ML-r2SCAN+rVV10 predicts that an Ag (110) [Fm-3m]/PbZrO3 (100) [Pbam] junction has an interface dipole of 0.43 eV. ML-r2SCAN+U+rVV10 predicts that monoclinic C2H6MoO6 (space group No. 14) has a Curie Weiss temperature of -4 K. ML-r2SCAN+rVV10 gives a Cu (111) [Fm-3m]/BaCu4S3 (010) [Cmcm] junction an interface dipole of 2.24 eV. ML-r2SCAN predicts that cubic KCaBi2O6 (space group No. 225) has a volume of 14.8 Å³/atom.